Surrogate-model predictions

Strontium substituting for hafnium paired with tungsten substituting for hafnium in Hf0.5Zr0.5O2 in hafnia's polar orthorhombic form, with Hf and Zr in alternate (001) planes was studied in surrogate HSE06 (remark: shallow levels aren't counted), where its -5/-6 level relative to the VBM equals 5.55 eV.
Within estimated r2SCAN, the interstitial Pd atom in the +1 charge state in GaSb (zinc-blende) is found to have a hopping barrier for long-range diffusion of 0.22 eV.
Within ML-r2SCAN, interstitial W atoms in charge state +3 in ZrO2 (monoclinic) is found to have a migration barrier of 2.65 eV.
Iodine on the oxygen site paired with interstitial beryllium in wurtzite ZnO in P63mc was studied in surrogate HSE06 (remark: shallow levels aren't counted), where its transition level above valence band (+3/+1) equals 2.3 eV.
Na at an interstitial site immediately neighbouring the Cl-on-C substitution in 4H-SiC was studied in estimated HSE06, where its neutral-state association energy equals 1.47 eV.
Mg on B's site next to interstitial Fe in h-BN was studied in surrogate HSE06 (remark: shallow levels aren't counted), where its thermodynamic charge transition level (0/-1) from the valence band equals 4.62 eV.
Within ML-HSE06, a complex of antimony replacing germanium and vanadium replacing germanium in zinc-blende SiGe in F$\bar{4}$3m, No. 216 (an ordered alloy) is found to have an E$_b$ (positive means attraction) for $\mathrm{Sb_{Ge}}^{1+}$ + $\mathrm{vanadium_{Ge}}^{1-}$ → ($\mathrm{Sb_{Ge}}$–$\mathrm{vanadium_{Ge}}$)$^{0}$ of 0.41 eV.
Within surrogate HSE06, As on Si's site next to a vacancy of Si in β-Si3N4 is found to have a complex binding energy for total charge -5 of -0.81 eV.
Re at a site normally held by Sn and La at a site normally held by Sn side by side in rutile SnO2 was studied in surrogate HSE06 (remark: shallow levels aren't counted), where its E(+1/0) − E_VBM equals 2.7 eV.
Within estimated HSE06, As on N's site next to F on N's site in wurtzite GaN is found to have an energy lowering upon pairing, As_N(0) + F_N(+2) → As_N–F_N(+2) of 0.21 eV.
Within ML-estimated HSE, substitutional O paired with a vanadium interstitial defect in diamond-cubic Ge in #227 is found to have a binding energy (positive if they attract) (O_Ge(-1) + vanadium_i(0) → O_Ge–vanadium_i(-1)) of 2.27 eV.
Within surrogate HSE06, the Be_Hf-Mg_Hf complex in monoclinic HfO2 (remark: shallow levels aren't counted) is found to have an energy of the -1/-2 transition above the valence band top of 1.59 eV.
The Sb-on-C substitution as a nearest neighbour of the As_C substitutional defect in C in Fd-3m was studied in ML-predicted HSE06 (remark: shallow levels aren't counted), where its +2/+1 level, VBM-referenced equals 3.24 eV.
Within ML-estimated HSE06, In occupying one Cu site in the first coordination shell of N substituting for O in Cu2O in Pn-3m (remark: shallow levels aren't counted) is found to have a (0/-1) level measured from the valence band maximum of 1.99 eV.
The V_O-Ga_i complex in monoclinic Ga2O3 was studied in ML-estimated HSE06, where its binding energy of the pair in charge state -1 equals 1.13 eV.
Within ML-HSE06, Lu substituting for W as a nearest neighbour of one Cl atom in place of a host Se atom in 2H-WSe2 is found to have a binding energy, neutral complex from neutral partners of 2.15 eV.